None of the values below was calculated or measured; each is a machine-learned estimate of what the named method would yield. Some random noise has been added.

Our ML-predicted r2SCAN+rVV10 estimate of the relaxed separation work for Ir(111) bonded to KCl(001) (rock salt structure) with O at a coverage of 3/4 ML in between (remark: this method failed a lab check: a work of adhesion's change between two substrates) is 0.32 J/m².
The ML-predicted r2SCAN relaxed film-substrate work of separation for an overlayer of Ag(001) on Pd2Si(11-21) (Fe2P structure) with 0.90 ML of F at the buried interface (remark: not checked against measurements) is 0.47 J/m2.
Evaluating the work of separation for the Cr(110)/La2O3(0001) (A-type sesquioxide structure) interface with 1.1e15 atoms/cm² of N (remark: this method failed a lab check: a work of adhesion's change between two substrates) with ML-predicted r2SCAN+rVV10 gives 1.42 J/m².
For reference, the ML-predicted r2SCAN+rVV10 work of separation after relaxation for Ca(111) deposited over H at 3.1 atoms per nm² on Al-ended Ti2AlC(0001) (211 MAX structure) (remark: this method has passed no lab check, and failed one on pairs that react) is 1.5 J/m2.
ML-predicted r2SCAN+rVV10 predicts the separation energy per unit area (after relaxation, impurity kept on the side that minimizes the energy) for the W(110)/N-ended ε-TaN-type TaN(11-21) boundary decorated with Cl at an areal density of 10.7 nm^-2 (remark: this method has passed no lab check, and failed one on pairs that react) to be 1.0 J/m2.
The ML-predicted r2SCAN number for the relaxed work of separation (cost per unit area of detaching the film, with the impurity on the more favourable face) of CuAu(101) deposited over 3.9 atoms of B per square nanometre on lithiophosphate-type Li3PO4(110) (remark: not checked against measurements) is 0.4 J/m2.
Within ML-predicted r2SCAN, the relaxed separation energy per unit area for the Sn(100)/SnO2(101) (rutile structure) interface after the addition of a sheet density of 1.4e15 Cl atoms per cm² (remark: not checked against measurements) comes to about 0.0 J/m2.
The ML-predicted r2SCAN value of the relaxed work of separation (impurity left on the energetically preferred surface) for Fe2P-type Pd2Si(11-21) covered first with 2.8 atoms of B per square nanometre and then with Sb(0001) (remark: not checked against measurements) is 0.76 J/m2.
The work of separation (relaxed separated slabs minus the joined interface, per unit area, with the impurity on its preferred side) obtained with ML-predicted r2SCAN for In(101) on aluminium diboride-type ScB2(10-11) with an amount of Cl equivalent to 0.33 ML trapped beneath the film (remark: not checked against measurements) is 0.72 J/m².
We consider Pd(001)/PbF2(111) (fluorite structure) with 1.3e15 atoms/cm² of S between film and substrate (remark: not checked against measurements), for which the ML-predicted r2SCAN work of separation (relaxed, with the impurity staying on whichever surface gives the lower energy) is about 0.2 J/m2.
Property: interfacial work of separation; system: the TiN(001)/Ta2C(01-12) (anti-CdI2 structure) interface with Si at a coverage of 0.25 ML (remark: not checked against measurements); ML-predicted r2SCAN value: about 0.9 J/m2.
The ML-predicted r2SCAN result for the relaxed separation work (lower of the values for leaving the impurity on the film or on the substrate) of CoAl(110) on rock salt-type MgO(001) with 5.7e14 B atoms per square centimetre trapped beneath the film (remark: not checked against measurements) is 1.4 J/m2.
Property: work of separation; system: the Sn(100)-on-rock salt-type TaN(110) interface carrying Cl at 1/2 monolayer coverage (remark: not checked against measurements); ML-predicted r2SCAN value: about 0.1 J/m2.
When CuPd(110) on HfO2(101) (tetragonal zirconia structure) with 4.5e14 B atoms per square centimetre between them (remark: not checked against measurements) is treated with ML-predicted r2SCAN, the interfacial work of separation is 1.0 J/m².
Turning to the Bi(0001)/Ta2Si(101) (CuAl2 structure) boundary decorated with 6.5 S atoms per square nanometre (remark: not checked against measurements), the ML-predicted r2SCAN relaxed work of adhesion amounts to 0.3 J/m2.
For the interfacial work of separation (both surfaces relaxed, impurity retained by the one that binds it more strongly) of the interface between Cd(0001) and FeSi-type CoSi(110) containing S at an areal density of 3.7 nm^-2 (remark: this method has passed no lab check, and failed one on pairs that react), ML-predicted r2SCAN+rVV10 yields 0.7 J/m².
With the ML-predicted r2SCAN functional, the work of separation (relaxed separated slabs minus the joined interface, per unit area, with the impurity on its preferred side) for RuAl(110)/LaAlO3(10-14) (rhombohedral perovskite structure) with H at an areal density of 3.7 nm^-2 between film and substrate (remark: not checked against measurements) works out to 1.5 J/m².
